Neural-network predictions (not simulated directly)

We ran ML-r²SCAN, quasi-harmonic to first order on Ta2GaC [P63/mmc] and found that its mean linear thermal expansion coefficient at 300 K from r2SCAN is 7 10⁻⁶/K.
We ran ML-r²SCAN, quasi-harmonic to first order on Mg$_{2}$Zn$_{7}$ [P3m1, trigonal] and found that its mean linear thermal expansion coefficient at 300 K from r2SCAN is 22 10⁻⁶/K.
We ran ML-r²SCAN+rVV10, quasi-harmonic to first order on As [P3$_{1}$21, trigonal] and found that its mean linear thermal expansion coefficient at 300 K from r2SCAN is 12 10⁻⁶/K.
When MgSiAs$_{2}$ [I$\bar{4}$2d, tetragonal] is calculated with ML-r²SCAN, quasi-harmonic to first order, the mean linear thermal expansion coefficient at 300 K from r2SCAN is 5 10⁻⁶/K.
We ran ML-r²SCAN+rVV10 on In2AlAsP2 [P63mc] and found that its orientation-averaged linear expansion coefficient α(300 K) is 4 10⁻⁶/K.
We ran ML-r²SCAN, quasi-harmonic to first order on W2SiO6 [P-1] and found that its mean linear thermal expansion coefficient at 300 K from r2SCAN is 3 10⁻⁶/K.
We ran ML-r2SCAN meta-GGA on NbMnB2 [Pnma] and found that its orientation-averaged linear expansion coefficient α(300 K) is 6 10⁻⁶/K.
We ran ML-r²SCAN+rVV10 on K2Hf3Se6 [C2/m] and found that its orientation-averaged linear expansion coefficient α(300 K) is 16 10⁻⁶/K.
When trigonal Cs3O6PrSb2 [P-3m1] is calculated with ML-r²SCAN+rVV10, quasi-harmonic to first order, the mean linear thermal expansion coefficient at 300 K from r2SCAN is 14 10⁻⁶/K.
We ran ML-r²SCAN, quasi-harmonic to first order on MnFePd$_{2}$ [P2$_{1}$, monoclinic] and found that its mean linear thermal expansion coefficient at 300 K from r2SCAN is 14 10⁻⁶/K.
When Ta$_{2}$Cu$_{2}$GaSb [I$\bar{4}$2d, tetragonal] is calculated with ML-r²SCAN+rVV10, quasi-harmonic to first order, the mean linear thermal expansion coefficient at 300 K from r2SCAN is 8 10⁻⁶/K.
When B3InP4 [I-42m] is calculated with ML-r2SCAN meta-GGA, the orientation-averaged linear expansion coefficient α(300 K) is 5 10⁻⁶/K.
When AuSn2Te [R-3m] is calculated with ML-r2SCAN meta-GGA, the orientation-averaged linear expansion coefficient α(300 K) is 20 10⁻⁶/K.
When Cu$_{2}$ZnSiS$_{4}$ [Pmn2$_{1}$, orthorhombic] is calculated with ML-r2SCAN meta-GGA, the orientation-averaged linear expansion coefficient α(300 K) is 10 10⁻⁶/K.
When SrNi4Sb2 [I4/mcm] is calculated with ML-r²SCAN, quasi-harmonic to first order, the mean linear thermal expansion coefficient at 300 K from r2SCAN is 15 10⁻⁶/K.
When FeCoCu$_{2}$ [P4/mmm, tetragonal] is calculated with ML-r2SCAN meta-GGA, the orientation-averaged linear expansion coefficient α(300 K) is 13 10⁻⁶/K.
When TmMn12Zn4WAu4 [Pmmm] is calculated with ML-r²SCAN, quasi-harmonic to first order, the mean linear thermal expansion coefficient at 300 K from r2SCAN is 14 10⁻⁶/K.
We ran ML-r²SCAN, quasi-harmonic to first order on NbV$_{2}$C$_{2}$ [Immm, orthorhombic] and found that its mean linear thermal expansion coefficient at 300 K from r2SCAN is 5 10⁻⁶/K.
We ran ML-r2SCAN meta-GGA on Ir6In5B2 [I41/a] and found that its orientation-averaged linear expansion coefficient α(300 K) is 9 10⁻⁶/K.
We ran ML-r²SCAN, quasi-harmonic to first order on orthorhombic Ca$_{2}$Sn and found that its mean linear thermal expansion coefficient at 300 K from r2SCAN is 16 10⁻⁶/K.
When Ta$_{2}$Si [I4/mcm, tetragonal] is calculated with ML-r2SCAN meta-GGA, the orientation-averaged linear expansion coefficient α(300 K) is 6 10⁻⁶/K.
When Sn2VO5 [Pc] is calculated with ML-r²SCAN, quasi-harmonic to first order, the mean linear thermal expansion coefficient at 300 K from r2SCAN is 6 10⁻⁶/K.
We ran ML-r²SCAN+rVV10 on ordered In$_{0.25}$Ga$_{0.75}$Sb [P$\bar{4}$3m, cubic] and found that its orientation-averaged linear expansion coefficient α(300 K) is 6 10⁻⁶/K.
When Ta5Cr4CdAgSe12 [F-43m] is calculated with ML-r²SCAN, quasi-harmonic to first order, the mean linear thermal expansion coefficient at 300 K from r2SCAN is 9 10⁻⁶/K.